PuIr₂Ga₂ (P4/nmm, tetragonal) by ML-r2SCAN → formation energy -0.73 eV per atom
Na₄Bi₃AlO₈ (P1, triclinic) by ML-r2SCAN → formation energy -1.78 eV per atom
bilayer La₂PBr₂ by ML-r2SCAN+rVV10 (remark: this method failed a lab check) → work of separation 0.203 J/m²
crystalline Ni₃Ru/a-HfO₂ interface, with 7 O/nm² at the interface by ML-r2SCAN (remark: a learned potential made the glass) → unrelaxed work of separation 2.09 J/m²
Ra₂HfF₈ (C2/m, monoclinic) by ML-HSE06 → estimated band gap 8.58 eV
BiTlS₃ (P2₁/m, monoclinic) by ML-r2SCAN+rVV10 → estimated band gap 1.07 eV
RbAuBrCl2 (C2/m), (40-1) surface by ML-r2SCAN+rVV10 → surface energy 0.23 J/m²
ScSb3Se9 (P21/m) by ML-HSE06 → estimated band gap 0.41 eV
Ag₂CdGeSeS₃ (Cm, monoclinic) by ML-r2SCAN (remark: without LO-TO splitting) → highest zone-center phonon 370 cm⁻¹
Pbcn AlTaO4(010) on Ia-3 Y2O3(110) by ML-r2SCAN+rVV10 with HSE06 band edges → valence offset (film less substrate) 0.08 eV
amorphous Hf0.9Pa0.1O2.05 on GaN by ML-r2SCAN with hybrid band edges (remark: a learned potential made the glass; this method failed a lab check) → electron barrier 1.71 eV
amorphous As12Se19Te69 by ML-r2SCAN+D3 (remark: a learned potential made the glass) → estimated gap without tail states 0.94 eV